Crystal & Symmetry & Case & Theory & Remark & Result \\
\hline
KBi & P4/mmm & (201) surface & ML-r²SCAN & - & vacuum work function 2.61 eV \\
α-W(111)/tetragonal Cs$_{2}$HgO$_{2}$(001) contact & - & - & ML-r²SCAN+rVV10 with HSE06 band edges & this method failed a lab check & n-type Schottky barrier 1.11 eV \\
Al$_{0.75}$La$_{0.17}$Si$_{0.08}$O$_{0.162}$N$_{0.919}$ glass & - & - & ML-r²SCAN+rVV10 & a learned potential made the glass & Young's modulus (Y) 178 GPa \\
In$_{0.5}$Ga$_{0.5}$P/GaAs$_{0.9375}$Sb$_{0.0625}$ heterostructure, (001) orientation, at the in-plane lattice constant of In$_{0.125}$Ga$_{0.875}$As & - & - & ML-HSE06 + SOC & this method failed a lab check & VBO (In$_{0.5}$Ga$_{0.5}$P − GaAs$_{0.9375}$Sb$_{0.0625}$) -0.52 eV \\
SnGaCo$_{6}$ & No. 123 & (113) slab & ML-r²SCAN & - & surface energy 1.75 J/m² \\
Ti$_{2}$AlN/β-Ga$_{2}$O$_{3}$(001) & - & - & ML-r²SCAN & - & interfacial energy σ -3.27 J/m² \\
Cd1 O4 S1 & Pmn2$_1$ & - & ML-r²SCAN & - & static ε$_{r}$ 9.0 \\
Ba$_{0.5}$Ca$_{0.5}$HfO$_{3}$/SrHf$_{0.25}$Ge$_{0.75}$O$_{3}$ heterostructure, (001) orientation, at the in-plane lattice constant of KTaO$_{3}$ & - & - & an ML model of a dielectric-dependent hybrid + SOC & this method failed a lab check & VBO (Ba$_{0.5}$Ca$_{0.5}$HfO$_{3}$ − SrHf$_{0.25}$Ge$_{0.75}$O$_{3}$) -0.44 eV \\
Nb$_{2}$YMgN$_{4}$ & No. 10 & - & ML-r²SCAN & - & estimated E$_{g}$ 0.00 eV \\
Mo$_{3}$Nb on a-Al$_{2}$O$_{3}$ & - & - & ML-r²SCAN & a learned potential made the glass & work of separation W$_{sep}$ without relaxation 2.42 J/m² \\
Mg2TeO4 & Imma & neutral O vacancy, O-rich & ML-r²SCAN & - & formation enthalpy 3.57 eV \\
Ba$_{41}$S$_{27}$Sb$_{17}$Se$_{15}$ glass & - & - & ML-r²SCAN+rVV10 & a learned potential made the glass & mass per unit volume 4.98 g/cc \\
Pd$_{2}$NaS$_{3}$ & No. 166 & - & ML-r²SCAN & - & estimated E$_{g}$ 0.95 eV \\
MgSc2AlB2 & R-3m & - & ML-r²SCAN & - & bulk modulus K 90 GPa \\
Mo$_{3}$Ge/AlGaN$_{2}$(000$\bar{1}$) & - & - & ML-r²SCAN with HSE06 band edges & this method failed a lab check & n-type Schottky barrier 1.87 eV \\
fcc Cu(100)/tetragonal K$_{2}$MgH$_{4}$(001) contact & - & - & ML-r²SCAN+rVV10 with HSE06 band edges & this method failed a lab check & n-type Schottky barrier 1.37 eV \\
GaNi$_{31}$ & No. 52 & - & ML-r²SCAN & - & Drude plasma frequency 5.20 eV \\
In$_{0.375}$Ga$_{0.625}$As$_{0.8125}$P$_{0.1875}$/AlAs$_{0.5}$Sb$_{0.5}$ heterostructure, (001) orientation, at the in-plane lattice constant of InP & - & - & ML-HSE06 + SOC & this method failed a lab check & CBO (AlAs$_{0.5}$Sb$_{0.5}$ − In$_{0.375}$Ga$_{0.625}$As$_{0.8125}$P$_{0.1875}$) 0.77 eV \\
LaAl$_{4}$O & No. 109 & - & ML-r²SCAN & - & bulk resistivity at room temperature 31.1 μΩ-cm \\
Ba$_{4}$ZnSe$_{5}$ & No. 82 & temperature: 300 & ML-r²SCAN+rVV10 & - & average lattice thermal conductivity κ$_{L}$ at 300 K without isotope scattering (Boltzmann transport equation, r2SCAN) 1.38 W/mK \\
HfSc$_{6}$SiAu$_{7}$ & No. 189 & - & ML-r²SCAN & - & Drude plasma frequency 2.85 eV \\
Be$_{2}$MgSe$_{3}$ & No. 47 & - & ML-r²SCAN+rVV10 & - & bulk modulus K 66 GPa \\
YRh$_{5}$/6H-SiC(0001) & - & - & ML-r²SCAN & - & interfacial energy σ -0.44 J/m² \\
single-layer MoTe$_{2}$/Pt(100) & - & - & ML-r²SCAN+rVV10 & - & ideal work of separation (unrelaxed) 1.73 J/m² \\